Predictions of a model fitted to DFT for real and hypothetical materials (not simulated directly).

We ran ML-r2SCAN+rVV10 with HSE06 band edges on an Au(111)/YOF(0001) stack and found that its n-type barrier height is 4.05 eV.